ML-DFT (r2SCAN) gives NbWNi6 (space group Pmm2) an ω$_p$ of 3.36 eV.